Machine-learning estimates, not calculations

ML-estimated r²SCAN+rVV10 run on tetragonal NbPd3 (101) on a cubic CoSi2 (110) substrate finished: W_sep = 3.84 J/m^2
ML-estimated r²SCAN+rVV10 run on antiperovskite K3OI (110) on a cubic Cs2SnCl6 (110) substrate finished: W_sep = 0.28 J/m^2
ML-estimated r²SCAN+rVV10 run on Cmce Ga(111) on P4/mmm NbRu(101) finished: W_sep = 3.09 J/m^2
ML-estimated r²SCAN+rVV10 run on cubic RhSi (111) on a cubic Xe (111) substrate (remark: this method failed a lab check: work of separation) finished: W_sep = 0.3 J/m^2
ML-estimated r²SCAN+rVV10 run on C40 NbGe2 (10-11) on a tetragonal InBi (001) substrate finished: W_sep = 1.2 J/m^2
ML-estimated r²SCAN+rVV10 run on monoclinic Co2Al9 (101) on a MAX-phase Ti2GaN (0001) substrate finished: W_sep = 4.31 J/m^2
ML-estimated r²SCAN+rVV10 run on antiperovskite Sr3BiN (100) on a rhombohedral CdCN2 (01-12) substrate finished: W_sep = 0.99 J/m^2
ML-estimated r²SCAN+rVV10 run on P63/mmc Ti2AlN(10-10) on Cmcm NbB(010) finished: W_sep = 2.49 J/m^2
ML-estimated r²SCAN+rVV10 run on P63/mmc PtSb(10-10) on P63/mmc Re(10-10) finished: W_sep = 2.88 J/m^2
ML-estimated r²SCAN+rVV10 run on hexagonal Si3N4 (10-10) on a rhombohedral RbLaS2 (0001) substrate finished: W_sep = 0.65 J/m^2
ML-estimated r²SCAN+rVV10 run on rhombohedral MgPSe3 (0001) on an orthorhombic SrN6 (001) substrate finished: W_sep = 0.16 J/m^2
ML-estimated r²SCAN+rVV10 run on cubic LaNi2 (100) on an orthorhombic antiperovskite Sr3SiO (010) substrate (remark: this method failed a lab check: work of separation) finished: W_sep = 1.82 J/m^2
ML-estimated r²SCAN+rVV10 run on tetragonal YSi2 (103) on a hexagonal Mo2GaC (0001) substrate finished: W_sep = 3.99 J/m^2
ML-estimated r²SCAN+rVV10 run on cubic Cu3NbS4 (100) on a cubic AlP (100) substrate finished: W_sep = 1.43 J/m^2
ML-estimated r²SCAN+rVV10 run on monoclinic TaSb2 (20-1) on a monoclinic NbTe2 (10-1) substrate finished: W_sep = 0.7 J/m^2
ML-estimated r²SCAN+rVV10 run on bcc Na (111) on a hexagonal Be (0001) substrate finished: W_sep = 1.22 J/m^2